# Approximate values from a learned model for materials that may not exist (not first-principles results)

Task: estimate the ML-r2SCAN result for the a-SiO2/a-HfO2 interface with Al–Sc oxide interlayer (cation ratio 50:50, total cation dose 3.6×10¹⁴ cm⁻²) (remark: a learned potential made the glass; this method failed a lab check; the HfO2 is largely crystalline).
Answer: threshold voltage shift -0.018 V

Q: What does ML-r2SCAN give for amorphous SiO2/HfO2 with an oxide layer of 75% Cs and 25% Y (remark: a learned potential made the glass; this method failed a lab check; the HfO2 is largely crystalline)?
A: The threshold voltage shift is -1.790 V.

Q: What does ML-r2SCAN give for the a-SiO2/a-HfO2 interface with SrO_x interlayer (remark: a learned potential made the glass; this method failed a lab check; the HfO2 is largely crystalline)?
A: The threshold voltage shift is -1.148 V.

Task: estimate the ML-r2SCAN result for the amorphous SiO2/HfO2 interface modified by an oxide layer of 75 at.% Y and 25 at.% Yb on a cation basis (remark: a learned potential made the glass; this method failed a lab check; the HfO2 is largely crystalline).
Answer: threshold voltage shift -0.365 V

Task: estimate the ML-r2SCAN result for the amorphous SiO2/HfO2 interface modified by an oxide layer of 75 at.% Th and 25 at.% Ga on a cation basis (remark: a learned potential made the glass; this method failed a lab check; the HfO2 is largely crystalline).
Answer: threshold voltage shift -0.291 V

Q: What does ML-r2SCAN give for the amorphous SiO2/HfO2 interface modified by an oxide layer of 75 at.% Tl and 25 at.% La on a cation basis (remark: a learned potential made the glass; this method failed a lab check; the HfO2 is largely crystalline)?
A: The threshold voltage shift is -1.061 V.

Task: estimate the ML-r2SCAN result for the amorphous SiO2/HfO2 interface modified by an oxide layer of 75 at.% Sr and 25 at.% Li on a cation basis (remark: a learned potential made the glass; this method failed a lab check; the HfO2 is largely crystalline).
Answer: threshold voltage shift -1.135 V

Task: estimate the ML-r2SCAN result for the amorphous SiO2/HfO2 interface modified by an oxide layer of 75 at.% V and 25 at.% Tc on a cation basis (remark: a learned potential made the glass; this method failed a lab check; the HfO2 is largely crystalline).
Answer: threshold voltage shift -0.234 V

Task: estimate the ML-r2SCAN result for the amorphous SiO2/HfO2 interface modified by an oxide layer of 75 at.% B and 25 at.% Sc on a cation basis (remark: a learned potential made the glass; this method failed a lab check; the HfO2 is largely crystalline).
Answer: threshold voltage shift -0.187 V

Task: estimate the ML-r2SCAN result for the amorphous SiO2/HfO2 interface modified by an oxide layer of 75 at.% Sn and 25 at.% Ce on a cation basis (remark: a learned potential made the glass; this method failed a lab check; the HfO2 is largely crystalline).
Answer: threshold voltage shift -0.168 V

Q: What does ML-r2SCAN give for amorphous SiO2/HfO2 with an oxide layer of 75% Sc and 25% Hg (remark: a learned potential made the glass; this method failed a lab check; the HfO2 is largely crystalline)?
A: The threshold voltage shift is -0.488 V.

Q: What does ML-r2SCAN give for amorphous SiO2/HfO2 with an oxide layer of 50% Sr and 50% Ta (remark: a learned potential made the glass; this method failed a lab check; the HfO2 is largely crystalline)?
A: The threshold voltage shift is -0.639 V.